Surrogate-model predictions

Within ML-HSE06 hybrid DFT, P on Be's site next to interstitial Cu in wurtzite BeO (P63mc) is found to have a binding energy (positive if they attract) (P_Be(+1) + Cu_i(+1) → P_Be–Cu_i(+2)) of -0.24 eV.

A complex of Ca at the Hf position and Ca at the Hf position in baddeleyite-type hafnium oxide was studied in ML-predicted HSE06 hybrid DFT, where its binding energy (positive if they attract) (Ca_Hf(-2) + Ca_Hf(-2) → Ca_Hf–Ca_Hf(-4)) equals -0.78 eV.

Within ML-HSE06 hybrid DFT, a complex of N in an interstitial position and As at the Sn position in rutile tin dioxide is found to have a binding energy (positive if they attract) (As_Sn(+1) + N_i(+3) → As_Sn–N_i(+4)) of -0.3 eV.

B on Ga's site next to K on Ga's site in wurtzite GaN (P63mc) was studied in ML-HSE06 hybrid DFT, where its binding energy (positive if they attract) (Fermi level at the conduction band's bottom) equals 0.77 eV.

A complex of Zr at the Ga position and Y at the Ga position in monoclinic gallium oxide was studied in ML-predicted HSE06 hybrid DFT, where its binding energy (positive if they attract) (Y_Ga(0) + Zr_Ga(+1) → Y_Ga–Zr_Ga(+1)) equals 0.07 eV.

A complex of Zr at the Cd position and F at the Te position in cadmium telluride was studied in estimated HSE06 hybrid DFT, where its binding energy (positive if they attract) (Fermi level at the conduction band's bottom) equals 1.02 eV.

Within estimated HSE06 hybrid DFT, a complex of Zn at the Mo position and Ga at the Mo position in 2H-molybdenum disulfide is found to have a binding energy (positive if they attract) (Ga_Mo(-2) + Zn_Mo(-1) → Ga_Mo–Zn_Mo(-3)) of -0.02 eV.

Hf on B's site next to Mn on B's site in h-BN (P63/mmc) was studied in surrogate HSE06 hybrid DFT, where its binding energy (positive if they attract) (Hf_B(0) + Mn_B(-1) → Hf_B–Mn_B(-1)) equals 1.26 eV.

Within surrogate HSE06 hybrid DFT, a complex of Mg at the Hf position and Be at the Zr position in ordered Hf0.5Zr0.5O2 (Pc) (an ordered alloy) is found to have a binding energy (positive if they attract) (Fermi level at mid-gap) of -0.36 eV.

Within estimated HSE06 hybrid DFT, a complex of Te at the O position and F at the O position in rutile germanium dioxide is found to have a binding energy (positive if they attract) (Fermi level at the valence band's top) of -0.7 eV.

Bi on C's site next to interstitial K in 4H-SiC (P63mc) was studied in estimated HSE06 hybrid DFT, where its binding energy (positive if they attract) (Bi_C(-1) + K_i(+1) → Bi_C–K_i(0)) equals 0.82 eV.

Within surrogate HSE06 hybrid DFT, a complex of Sn at the Ga position and Mg at the Ga position in gallium phosphide is found to have a binding energy (positive if they attract) (Mg_Ga(-1) + Sn_Ga(+1) → Mg_Ga–Sn_Ga(0)) of 0.34 eV.